{"compound": "Gd5Ho15Tl9Sn3", "space_group": "P3m1", "method": "ML-r2SCAN", "remark": "4f moments left out", "spin polarization P of the electric current [%]": 5}
{"compound": "HfZr2Fe2Ni2As4", "space_group": "Pm", "method": "ML-r2SCAN", "spin polarization P of the electric current [%]": -9}
{"compound": "CuPdAg2F11", "space_group": "C2/m", "method": "ML-r2SCAN", "spin polarization P of the electric current [%]": -23}
{"compound": "BaRuP", "space_group": "Pnma", "method": "ML-r2SCAN", "spin polarization P of the electric current [%]": 3}
{"compound": "La10Mg5Ag6Ir4", "space_group": "Amm2", "method": "ML-r2SCAN", "spin polarization P of the electric current [%]": 1}
{"compound": "YMgCo2Ir4", "space_group": "R-3m", "method": "ML-r2SCAN", "spin polarization P of the electric current [%]": 37}
{"compound": "RuNiAs", "space_group": "P4/nmm", "method": "ML-r2SCAN", "spin polarization P of the electric current [%]": 13}
{"compound": "Ag3Ni2O4", "space_group": "P63/mmc", "method": "ML-r2SCAN+U", "spin polarization P of the electric current [%]": 92}
{"compound": "YCo2Mg3", "space_group": "Imma", "method": "ML-r2SCAN", "spin polarization P of the electric current [%]": 54}
{"compound": "Ru4Ga3Sn", "space_group": "P4/mmm", "method": "ML-r2SCAN", "spin polarization P of the electric current [%]": 0}
{"compound": "YTcCoSi2", "space_group": "I-4m2", "method": "ML-r2SCAN", "spin polarization P of the electric current [%]": 10}
{"compound": "NiCuAl", "space_group": "P-31m", "method": "ML-r2SCAN", "spin polarization P of the electric current [%]": 23}